Approximate values from a learned model for known or invented materials (not calculations).

According to ML-r2SCAN meta-GGA, c-BN(001) covered by antimony has an interfacial energy γ of 4.7 J/m2. At the ML-r2SCAN meta-GGA level, silicon(110) covered by V₃Pd, with P segregated at the interface shows an interfacial energy γ of -0.1 J/m2.